Estimates for ideal, clean interfaces

Fm-3m Ag(100) on I4/mcm CoSn2(100) was studied in ML-estimated r2SCAN+rVV10, where its work of separation equals 1.61 J m⁻². P6_322 Ni3N(10-11) with a P-3m1 Ta2C(01-11) overlayer was studied in ML-estimated r2SCAN+rVV10, where its work of separation equals 4.55 J m⁻².